Machine-learning estimates, not calculations

Pnma Pt3Ge2(100) on R-3m BaGeF6(10-10) by surrogate r2SCAN+rVV10 (remark: this method failed a lab check: work of separation) -> work of separation 0.39 J/m²
cubic YIr₂ (100) grown on tetragonal ZnGa₂Te₄ (100) by surrogate r2SCAN+rVV10 (remark: this method failed a lab check: work of separation) -> work of separation 2.16 J/m²
trigonal Sb₂Te (0001) grown on tetragonal TaO₂ (110) by surrogate r2SCAN+rVV10 -> work of separation 0.66 J/m²
cubic HoTe (100) grown on trigonal Sb₂Te (0001) by surrogate r2SCAN+rVV10 -> work of separation 0.68 J/m²
Al-terminated LiAlO₂ (101) with a Sc (0001) overlayer by surrogate r2SCAN+rVV10 (remark: this method failed a lab check: a work of adhesion's change between two substrates) -> work of separation 2.55 J/m²
P-3m1 Mg3Sb2(0001) on C2/c ZrMo2O8(20-1) by surrogate r2SCAN+rVV10 -> work of separation 1.23 J/m²
P4/nmm LaOF(100) on F-43m BeSe(110) by surrogate r2SCAN+rVV10 -> work of separation 0.42 J/m²
Fm-3m Au(111) on Pm-3n V3Si(100) by surrogate r2SCAN+rVV10 -> work of separation 3.15 J/m²
Fm-3m Al(100) on P63/mmc Cd(10-11) by surrogate r2SCAN+rVV10 -> work of separation 1.52 J/m²
α-MoB (001) grown on tetragonal ZnSiAs₂ (110) by surrogate r2SCAN+rVV10 (remark: this method failed a lab check: work of separation) -> work of separation 1.89 J/m²
cubic YPt₃ (110) grown on cubic BaZrO₃ (100) by surrogate r2SCAN+rVV10 (remark: this method failed a lab check: work of separation) -> work of separation 1.96 J/m²
R-3m Bi2GeTe4(0001) on I4/mcm BaTe2(100) by surrogate r2SCAN+rVV10 -> work of separation 0.37 J/m²
fcc Cu (100) grown on orthorhombic BaBr₂ (101) by surrogate r2SCAN+rVV10 (remark: this method failed a lab check: work of separation) -> work of separation 0.46 J/m²
I4/mmm In(101) on Pm-3m VTc(110) by surrogate r2SCAN+rVV10 -> work of separation 2.98 J/m²
cubic InSb (110) grown on orthorhombic Sb₂S₃ (100) by surrogate r2SCAN+rVV10 -> work of separation 0.21 J/m²
Fd-3m ZrW2(110) on I4/mmm WSi2(101) by surrogate r2SCAN+rVV10 -> work of separation 4.79 J/m²